Estimates for ideal, clean interfaces

surrogate r2SCAN+rVV10 run on R-3 La4Ti3O12(01-12)/Fm-3m Li2O(111) interface finished: separation work = 1.24 J/m^2
surrogate r2SCAN+rVV10 run on Pnnm Bi2O2S(110)/C2/m AlNbO4(001) interface finished: separation work = 1.02 J/m^2
surrogate r2SCAN+rVV10 run on Cmcm HfGe2(010) on Pnma LaGaO3(001) (remark: this method failed a lab check: work of separation) finished: separation work = 2.14 J/m^2
surrogate r2SCAN+rVV10 run on P6/mmm VB2(10-11) on Fm-3m ZrN(100) finished: separation work = 2.12 J/m^2